Calculated results with some random noise added

| compound | symmetry | case | theory | remark | result |
|---|---|---|---|---|---|
| zinc-blende GaSb | F-43m | Si on Sb's site next to Si on Sb's site | approximate HSE06 hybrid DFT | - | binding energy Eb (> 0 is attractive) for p-type limit, EF = Ev -0.49 eV |
| HfSiO₄ | I4₁/amd, No. 141 | aluminum-lanthanum pair (Al_{Si}–La_{Hf}) | approximate HSE06 hybrid DFT | Al_Si–La_Hf can rearrange into a lower defect | binding energy Eb (> 0 is attractive) for (Al_{Si}-La_{Hf})[-] from Al_{Si}[0] + La_{Hf}[-] -0.07 eV |
| InGaZnO4 | P2/m | N on O's site next to Sn on Ga's site, an ordered alloy | approximate HSE06 hybrid DFT | - | donor ionization energy (+/0) 1.81 eV |
| rhombohedral LaAlO₃ | - | nitrogen-silicon pair (N_{O}–Si_{Al}) | approximate HSE06 hybrid DFT | - | binding energy Eb (> 0 is attractive) for n-type limit, EF = Ec 0.45 eV |
| 4H-SiC | - | Arᵢ diffusion, charge state 0 | approximate r2SCAN meta-GGA | At the highest saddle the closed shell isn't the lowest electronic state | 2D migration barrier in the (0 0 1) plane 2.44 eV |
| cubic Sc₂O₃ | - | magnesium-magnesium pair (Mg_{Sc}–Mg_{Sc}) | approximate HSE06 hybrid DFT | the host may rearrange around Mg_Sc–Mg_Sc(+1) | E(+/0) - E_VBM 0.38 eV |
| ZnTe | F-43m | vacancy of Zn next to interstitial H | approximate HSE06 hybrid DFT | - | binding energy Eb (> 0 is attractive) for neutral defects 2.6 eV |
| HfZrO₄ | Pc, No. 7 | silicon-vacancy pair (Si_{Hf}–V_{O}), an ordered alloy | approximate HSE06 hybrid DFT | - | E(-/2-) - E_VBM 4.45 eV |
| monoclinic HfO2 | P21/c | Lu on Hf's site next to Sn on Hf's site | approximate HSE06 hybrid DFT | - | binding energy Eb (> 0 is attractive) for (Lu_{Hf}-Sn_{Hf})[-] from Lu_{Hf}[-] + Sn_{Hf}[0] -0.16 eV |
| W | - | tantalum–vacancy pair moving on the tungsten sublattice | approximate r2SCAN meta-GGA | - | 3D migration barrier 1.82 eV |
| c-BN | - | magnesium-magnesium pair (Mg_{B}–Mg_{B}) | approximate HSE06 hybrid DFT | - | binding energy Eb (> 0 is attractive) for neutral defects 0.5 eV |
| Ir | - | titanium–vacancy pair moving on the iridium sublattice | approximate r2SCAN meta-GGA | - | 3D migration barrier 2.43 eV |
| orthorhombic Si₂N₂O | - | Coᵢ diffusion, charge state 0, unpaired electrons: 1 | approximate r2SCAN meta-GGA | - | [0 0 1] migration barrier 0.33 eV |
| MgO | - | hydrogen-hydrogen pair (Hᵢ–Hᵢ) | approximate HSE06 hybrid DFT | - | binding energy Eb (> 0 is attractive) for (Hᵢ-Hᵢ)[0] from Hᵢ[-] + Hᵢ[+] 2.73 eV |
| bixbyite In₂O₃ | Ia3̄, No. 206 | zinc-zirconium pair (Zn_{In}–Zr_{In}) | approximate HSE06 hybrid DFT | - | E(2+/+) - E_VBM 0.19 eV |
| monoclinic ZrO₂ | P2₁/c, No. 14 | strontium-tantalum pair (Sr_{Zr}–Ta_{Zr}) | approximate HSE06 hybrid DFT | - | E(-/2-) - E_VBM 4.99 eV |
| hexagonal La₂O₃ | P3̄m1, No. 164 | nitrogen-vacancy pair (N_{O}–V_{O}) | approximate HSE06 hybrid DFT | a level of v_O(-1) may be missing; a level of N_O–v_O may be missing | binding energy Eb (> 0 is attractive) for (N_{O}-V_{O})[2-] from N_{O}[-] + V_{O}[-] -0.27 eV |
| beta-Si₃N₄ | - | carbon-phosphorus pair (C_{Si}–P_{Si}) | approximate HSE06 hybrid DFT | C_Si–P_Si(-5) can rearrange into a lower defect; C_Si–P_Si(-5) has rearranged away from the named sites; the host may rearrange around C_Si–P_Si(-5); C_Si–P_Si(-5) may not be converged; some electrons of C_Si–P_Si(-5) may be the host's own; some electrons of P_Si(-3) may be the host's own | binding energy Eb (> 0 is attractive) for (C_{Si}-P_{Si})[5-] from C_{Si}[2-] + P_{Si}[3-] -0.13 eV |
| wurtzite GaN | P63mc | As on N's site next to F on N's site | approximate HSE06 hybrid DFT | - | binding energy Eb (> 0 is attractive) for neutral defects 1.23 eV |
| corundum Al₂O₃ | - | Taᵢ diffusion, charge state +5 | approximate r2SCAN meta-GGA | 1 of the search's elastic bands or relaxations gave no result, which could hide a lower path; In r2SCAN a form with the displaced host atom further from the guest, or the host further rearranged, lies up to 0.3 eV below the lowest compact form | [0 0 1] migration barrier 5.09 eV |
| β-Ga₂O₃ | C2/m, No. 12 | magnesium-nitrogen pair (Mg_{Ga}–N_{O}) | approximate HSE06 hybrid DFT | - | E(-/2-) - E_VBM 3.21 eV |
| AlAs | - | aluminum monovacancy (V_{Al}) | approximate HSE06 hybrid DFT | v_Al can rearrange into a lower defect | E(2-/3-) - E_VBM 1.31 eV |
| alpha-quartz SiO₂ | - | boron-germanium pair (B_{Si}–Ge_{Si}) | approximate HSE06 hybrid DFT | - | binding energy Eb (> 0 is attractive) for neutral defects 0.35 eV |
| CdTe | - | Pdᵢ diffusion, charge state 0 | approximate r2SCAN meta-GGA | - | 3D migration barrier 0.44 eV |
| tetragonal GeO₂ | - | fluorine-vacancy pair (F_{O}–V_{Ge}) | approximate HSE06 hybrid DFT | the host may rearrange around F_O–v_Ge(0); F_O–v_Ge can rearrange into a lower defect; the host may rearrange around v_Ge(-1); v_Ge can rearrange into a lower defect | binding energy Eb (> 0 is attractive) for (F_{O}-V_{Ge})[0] from F_{O}[+] + V_{Ge}[-] 1.33 eV |
| Y3Al5O12 | Ia-3d | Ge migration by the interstitial mechanism, garnet, charge +2 | approximate r2SCAN meta-GGA | - | [1 1 1̄] migration barrier 0.89 eV |
| diamond-cubic Ge | Fd-3m | Al on Ge's site next to Ga on Ge's site | approximate HSE06 hybrid DFT | Al_Ge–Ga_Ge(-1) may not be converged | binding energy Eb (> 0 is attractive) for (Al_{Ge}-Ga_{Ge})[-] from Al_{Ge}[-] + Ga_{Ge}[-] + h⁺ -0.19 eV |
| GaAs | - | magnesium-nitrogen pair (Mg_{Ga}–N_{As}) | approximate HSE06 hybrid DFT | - | binding energy Eb (> 0 is attractive) for neutral defects 0.71 eV |
| InP | F-43m | Pt migration by the interstitial mechanism, zinc-blende, charge 0 | approximate HSE06 hybrid DFT | - | 3D migration barrier 0.96 eV |
| tetragonal SrTiO3 | I4/mcm | Mg on Ti's site next to a vacancy of Sr | approximate HSE06 hybrid DFT | sensitive to the host's soft mode; the perfect host can distort, which the reference lacks; the host may rearrange around Mg_Ti–v_Sr(0); the host may rearrange around Mg_Ti(0); the host may rearrange around v_Sr(0) | binding energy Eb (> 0 is attractive) for (Mg_{Ti}-V_{Sr})[0] from Mg_{Ti}[0] + V_{Sr}[0] 1.07 eV |
| 2H-WSe₂ | - | nitrogen-oxygen pair (N_{Se}–O_{Se}) | approximate HSE06 hybrid DFT | N_Se–O_Se(+1) has its parts in two layers; at or just beyond a band edge in HSE06 | E(+/0) - E_VBM -0.17 eV |
| Ag | Fm-3m | Zn migration by the vacancy mechanism, fcc, on Ag's site, paired with a vacancy of Ag | approximate r2SCAN meta-GGA | - | 3D migration barrier 0.07 eV |